Approximate values from a learned model for materials that may not exist (not first-principles results).

amorphous Ti26.1Si4.1Bi3.7O66 by ML-r²SCAN+rVV10 (remark: a learned potential made the glass) => elastic modulus (E) 104 GPa
amorphous Ta64H29Si7 at 2.085 g/cm³ by ML-r²SCAN+rVV10 (remark: a learned potential made the glass) => elastic modulus (E) 173 GPa
amorphous Co59Ti41 oxide by ML-r²SCAN+rVV10 (remark: a learned potential made the glass) => elastic modulus (E) 114 GPa
amorphous Ga/Ta-doped HfO₂ (6 cation % Ga and 4 cation % Ta) by ML-r²SCAN+rVV10 (remark: a learned potential made the glass) => elastic modulus (E) 148 GPa
cobalt-tantalum-boron glass (59 at.% Co, 15 at.% Ta and 26 at.% B) by ML-r2SCAN (remark: a learned potential made the glass; the modulus is about 15% above a fully relaxed glass's) => elastic modulus (E) 210 GPa
amorphous Si25.7Al10.5O57.5N6.4 by ML-r²SCAN+rVV10 (remark: a learned potential made the glass) => elastic modulus (E) 94 GPa
amorphous B28.6Mg10.1Al3.4O58 by ML-r²SCAN+rVV10 (remark: a learned potential made the glass) => elastic modulus (E) 62 GPa
amorphous Al/Ge-doped SiO₂ (17 cation % Al and 5 cation % Ge) by ML-r²SCAN+rVV10 (remark: a learned potential made the glass) => elastic modulus (E) 70 GPa
amorphous Hf51Al29Co20 oxynitride with 76% N by ML-r²SCAN+rVV10 (remark: a learned potential made the glass) => elastic modulus (E) 169 GPa
amorphous nickel-indium-germanium-tellurium (42 at.% Ni, 20 at.% In, 13 at.% Ge and 25 at.% Te) by ML-r²SCAN+rVV10 (remark: a learned potential made the glass) => elastic modulus (E) 51.2 GPa
amorphous Si0.442C0.558:H (57 at.% H, 2.086 g/cc) by ML-r²SCAN+rVV10 (remark: a learned potential made the glass) => elastic modulus (E) 107 GPa
amorphous germanium-antimony-selenium-sulfur (11 at.% Ge, 46 at.% Sb, 11 at.% Se and 32 at.% S) by ML-r²SCAN+rVV10 (remark: a learned potential made the glass) => elastic modulus (E) 24.6 GPa
amorphous Nb19.8La5.3Si3.1Ti2.8O69.1 by ML-r²SCAN+rVV10 (remark: a learned potential made the glass) => elastic modulus (E) 73 GPa
amorphous Al24.6Y13.5Zr1.6O60.3 by ML-r²SCAN+rVV10 (remark: a learned potential made the glass) => elastic modulus (E) 128 GPa
amorphous In79Si11Mg6Ni4 oxide by ML-r²SCAN+rVV10 (remark: a learned potential made the glass) => elastic modulus (E) 104 GPa
amorphous Ni83Nb17 oxide by ML-r²SCAN+rVV10 (remark: a learned potential made the glass) => elastic modulus (E) 102 GPa
amorphous Si0.727N0.273:H (23 at.% H, 2.344 g/cc) by ML-r²SCAN+rVV10 (remark: a learned potential made the glass) => elastic modulus (E) 112 GPa
amorphous Si0.198C0.698N0.104:H (4 at.% H, 2.328 g/cc) by ML-r²SCAN+rVV10 (remark: a learned potential made the glass) => elastic modulus (E) 200 GPa
amorphous silicon-oxygen-hydrogen (35 at.% Si, 43 at.% O and 22 at.% H, 2.365 g/cc) by ML-r²SCAN+rVV10 (remark: a learned potential made the glass) => elastic modulus (E) 83 GPa
amorphous Sn17.6Zn11.8In5.3Zr3.4O61.8 by ML-r²SCAN+rVV10 (remark: a learned potential made the glass) => elastic modulus (E) 118 GPa
amorphous Ti47Sr28P17Ta8 oxide by ML-r²SCAN+rVV10 (remark: a learned potential made the glass) => elastic modulus (E) 76 GPa
amorphous Al56Si29B15 oxide by ML-r²SCAN+rVV10 (remark: a learned potential made the glass) => elastic modulus (E) 96 GPa
amorphous Ba13Te48Se39 by ML-r²SCAN+rVV10 (remark: a learned potential made the glass) => elastic modulus (E) 20.0 GPa
amorphous ZTO (Zn:Sn = 68:32) by ML-r²SCAN+rVV10 (remark: a learned potential made the glass) => elastic modulus (E) 109 GPa
amorphous germanium-selenium-sulfur (35 at.% Ge, 25 at.% Se and 40 at.% S) by ML-r²SCAN+rVV10 (remark: a learned potential made the glass) => elastic modulus (E) 19.9 GPa
amorphous Si49Sr33Y18 oxide by ML-r²SCAN+rVV10 (remark: a learned potential made the glass) => elastic modulus (E) 71 GPa
amorphous arsenic-selenium-hydrogen (37 at.% As, 25 at.% Se and 38 at.% H) by ML-r²SCAN+rVV10 (remark: a learned potential made the glass) => elastic modulus (E) 22.7 GPa
amorphous Si54P29K17 oxide by ML-r²SCAN+rVV10 (remark: a learned potential made the glass) => elastic modulus (E) 41.5 GPa
amorphous SiC8N (3.011 g/cc) by ML-r²SCAN+rVV10 (remark: a learned potential made the glass) => elastic modulus (E) 485 GPa
amorphous Si26Al11.7O48N14.3 by ML-r²SCAN+rVV10 (remark: a learned potential made the glass) => elastic modulus (E) 122 GPa
amorphous Cu87Al9B4 oxide by ML-r²SCAN+rVV10 (remark: a learned potential made the glass) => elastic modulus (E) 76 GPa
amorphous Si64Sn22Ti14 oxide by ML-r²SCAN+rVV10 (remark: a learned potential made the glass) => elastic modulus (E) 69 GPa